Estimated by a model fitted to DFT

Formula	Symmetry	System	Method	Remark	Result
corundum (Al2O3)	-	Cl_i defect in the first coordination shell of Ca at a site normally held by Al	surrogate HSE06	shallow levels aren't counted	+2/+1 level, VBM-referenced 0.39 eV
LiTaO3	R3c	La migration by the interstitial mechanism, rhombohedral, charge +3	estimated r2SCAN	-	activation energy for migration 3.28 eV
hafnon (HfSiO4)	-	Nb on Si's site next to interstitial K	surrogate HSE06	-	Fermi-level-dependent binding energy at the conduction band's bottom 0.45 eV
zinc-blende ZnS	F-43m	nearest-neighbour configuration of one Si atom in place of a host S atom and O at an interstitial site	ML-predicted HSE06	shallow levels aren't counted	transition level above valence band (+2/0) 0.68 eV
baddeleyite (ZrO2)	-	Si-on-Zr substitution and a single In atom replacing Zr on neighbouring sites	surrogate HSE06	-	fixed-charge binding energy for In_Zr(+1) + Si_Zr(+1) → In_Zr–Si_Zr(+2) 0.48 eV
rutile TiO2	P42/mnm	Ga_Ti substitutional defect and La substituting for Ti side by side	estimated HSE06	-	energy gain upon Ga_Ti(0) + La_Ti(+1) → Ga_Ti–La_Ti(+1) 0.71 eV
rock-salt MgO	-	He in interstitial configuration, q = +2	ML-estimated r2SCAN	-	migration barrier 1.17 eV
bixbyite In2O3	Ia-3	missing In atom paired with an O interstitial	ML-predicted HSE06	shallow levels aren't counted	transition level above valence band (+1/0) 1.52 eV
hexagonal La2O3	-	nearest-neighbor pair of yttrium at a lanthanum site and substitutional indium on the lanthanum sublattice	ML-HSE06	-	binding energy (attraction positive) for In_La(-2) + Y_La(0) → In_La–Y_La(-2) 0.13 eV
SiC	F-43m	P migration by the interstitial mechanism, 3C, charge -1	ML-r2SCAN	-	long-range migration barrier 1.59 eV
HfZrO4	Pc	Ta in place of one Hf atom paired with W in place of one Hf atom, an ordered alloy	ML-predicted HSE06	shallow levels aren't counted	transition level above valence band (-1/-2) 4.9 eV
Si	-	fluorine substitutional paired with vanadium at an interstitial site	ML-DFT-HSE06	-	binding energy (energy cost of separating the pair) for F_Si′ + vanadium_i^{•} -> (F_Si-vanadium_i)^{×} 2.5 eV